Q: What does ML-HSE06 give for the (100) surface of Ti(CO3)2 (Pa-3) (from the bulk band edges)?
A: The ionization potential is 9.90 eV.

Task: estimate the ML-r2SCAN+rVV10 result for a film of RuSi(100) [P2_13] on Nb5Te4(110) [I4/m] (remark: this method failed a lab check).
Answer: work of separation 1.70 J/m²

Q: What does ML-r2SCAN+rVV10 with HSE06 band edges give for a WN(0001) [P-6m2]/SiC2N4(111) [Pn-3m] Schottky contact (remark: this method failed a lab check)?
A: The electron barrier is 2.96 eV.

Q: What does ML-r2SCAN give for SrLaRe4Ge12Ir4 (R3)?
A: The plasma frequency is 1.62 eV.

Task: estimate the ML-r2SCAN result for Gd2LuGa4AlO12 (P1).
Answer: shear modulus 92 GPa

Task: estimate the ML-r2SCAN+rVV10 result for a Td-WTe2 contact to single-layer WSSe (Se side down).
Answer: unrelaxed work of separation 0.27 J/m²

Task: estimate the ML-RPBE result for a (201)-oriented surface of Ru3P4 (C2/c).
Answer: adsorption energy of CO by RPBE -1.32 eV

Task: estimate the ML-r2SCAN result for a-Fe0.59B0.35C0.06 (remark: a learned potential made the glass).
Answer: formation energy 0.04 eV/atom

Task: estimate the ML model of a dielectric-dependent hybrid+SOC result for the La0.5Bi0.5LuO3/KTaO3 interface, strained to Ba0.5Ca0.5TiO3 (001) (remark: this method failed a lab check).
Answer: electron barrier from the first layer into the second -1.27 eV

Q: What does ML-r2SCAN+rVV10 give for TlIn2AcBr6 (R3) (temperature: 300)?
A: The mean lattice thermal conductivity with one isotope of each element at 300 K by the Boltzmann equation in r2SCAN is 0.263 W/(m K).

Task: estimate the ML-HSE06+SOC result for the GeSn (Sn fraction 0.0625)/AlAsP (P fraction 0.0625) interface, strained to In0.375Ga0.625As (001) (remark: this method failed a lab check).
Answer: hole barrier from the first layer into the second 1.19 eV

Task: estimate the ML-r2SCAN result for BaAu3In4 (P4/mmm).
Answer: plasma frequency 5.53 eV

Task: estimate the ML-HSE06 result for C5H7CdCl2NO2 (P2_12_12_1).
Answer: predicted band gap 5.41 eV

Q: What does ML-r2SCAN with hybrid band edges give for the amorphous Y0.7Zr0.3O1.65/GaN interface (remark: a learned potential made the glass; this method failed a lab check)?
A: The electron barrier is 1.48 eV.

Q: What does ML-r2SCAN+rVV10 give for a (0001)-oriented surface of Bi3GaAl2Mo2Se13 (P312)?
A: The ionization potential is 5.23 eV.

Task: estimate the ML-HSE06 result for a-Ga0.09Ge0.2Sb0.05S0.66 (remark: a learned potential made the glass).
Answer: predicted gap without tail states 2.85 eV

Q: What does ML-r2SCAN+rVV10 give for a (310)-oriented surface of MgTi3CN3 (Pm-3m)?
A: The surface energy is 2.03 J/m2.

Task: estimate the ML-r2SCAN+rVV10 result for I4/m Nb5Se4(100) on Pm-3m ScF3(100), fit 2 (remark: this method failed a lab check).
Answer: work of separation 0.36 J/m²

Q: What does ML-r2SCAN+D3 give for amorphous As24Ge8Se57Te11 (remark: a learned potential made the glass)?
A: The predicted gap without tail states is 1.58 eV.

Q: What does ML-r2SCAN give for Hf4Rh7Ge6 (Im-3m)?
A: The predicted band gap is 0.00 eV.

Task: estimate the ML-r2SCAN+U result for MgFeO2 (P-1).
Answer: shear modulus 86 GPa

Q: What does ML-r2SCAN+rVV10 give for Ba4P2S (Cmce) (remark: without LO-TO splitting)?
A: The highest zone-center phonon is 277 cm-1.

Q: What does ML-r2SCAN with HSE06 band edges give for InGaAs2(110) with a CoZn13 overlayer (remark: this method failed a lab check)?
A: The electron barrier is 0.00 eV.

Q: What does ML-r2SCAN+U give for AgCoPO4 (Pnma)?
A: The predicted band gap is 2.55 eV.